Output of a DFT surrogate for real and hypothetical materials (not calculations)

monoclinic ZnAg2SiTe3S (space group Cm, No. 8), point defect Nb_Si by ML-HSE06 hybrid DFT (remark: further charges may be stable) -> transition level above valence band (0/-1) 0.94 eV